Neural-network predictions for known or invented materials

Calculations on AgAu4Ca2Zn3 (P-4m2, #115) with ML-DFT-r2SCAN yield an imaginary part of the interband dielectric function at 2 eV of 10. With ML-DFT-r2SCAN, we obtain for Ni5Pt9Rh6W10 (P4_12_12, #92) a DOS at the Fermi level of 0.6 per eV per atom. Calculations on the (010) facet of BaF4O2W (P2/c, #13) (from the bulk band edges) with ML-DFT-r2SCAN yield a conduction band minimum below the vacuum level of 3.6 eV. Calculations on CsNb3NiO9 (R3, #146) with ML-r2SCAN+U shifted to the HSE06 gap yield a long-wavelength birefringence of 0.06. Calculations on Ca8Ga4Sn3SbN13 (Cm) with ML-DFT-r2SCAN yield a shear sound velocity of 3.5 km s⁻¹. Calculations on Bi2O6SrTi (R3, #146) (evaluated at temperature T = 300 K) with ML-DFT-r2SCAN yield a median τ_ph (heat carriers) of 5 ps. With ML-r2SCAN+rVV10, we obtain for La5P4S (Immm) a DOS(E_F) (with SOC) of 0.22 per eV per atom. Calculations on FeLiS2 (I-42d, #122) with ML-DFT-HSE06 yield a refractive index (RI) of 2.4. Calculations on Cd3F10Rb4 (I4/mmm, #139) with ML-r2SCAN shifted to the HSE06 gap yield an ideal solar conversion efficiency of a 0.5 micron thick PV cell without phonon-assisted absorption of 0 %. With ML-DFT-r2SCAN, we obtain for AlAu3Ba2 (Pc, #7) a reflectance R(λ_dip) of 40 %. With ML-DFT-r2SCAN, we obtain for CrHf2Ti (Fm-3m, #225) a Q_LSP (−ε′/ε″) at 633 nm of 0.1. With ML-r2SCAN+U, we obtain for CO (R-3m, #166) a frequency of the highest longitudinal optical (LO) mode at the Γ point of 1957 cm⁻¹. Calculations on BeO3RbSc (P2_1/m, #11) with ML-DFT-r2SCAN yield a polaron binding energy for holes of 353 meV. With ML-r2SCAN+rVV10 shifted to the HSE06 gap, we obtain for F5Ge3N7O5 (P2_1, #4) a predicted blueshift of the absorption onset from the bandgap of 0.12 eV. With ML-DFT-r2SCAN, we obtain for F6RhTl2 (P-3m1, #164) a lattice vibrational free energy at 600 K of -161 meV atom⁻¹. Calculations on CaS2 (Pa-3) with ML-DFT-HSE06 yield a predicted minimum direct band gap of 3.8 eV.